According to ML-r2SCAN+D3, glassy Ge33S29Te26As7Ga5 (remark: a learned potential made the glass) has an estimated E_gap (excl. tail states) of 1.30 eV.
At the ML-DFT-HSE06 level, glassy S54Te31Ge8Sb7 (remark: a learned potential made the glass) shows an estimated E_gap (excl. tail states) of 1.74 eV.
At the ML-DFT-r2SCAN level, glassy Al0.56Si0.3Sr0.14O1.11N0.31 (remark: a learned potential made the glass) shows an estimated band gap E_g including band-tail states of 3.37 eV.
At the ML-DFT-r2SCAN level, glassy SiO2–Al2O3–TiO2–Y2O3 (82.2 mol% SiO2, 7.8 mol% Al2O3, 6.7 mol% TiO2, 3.3 mol% Y2O3) (remark: a learned potential made the glass) shows an estimated band gap E_g including band-tail states of 3.56 eV.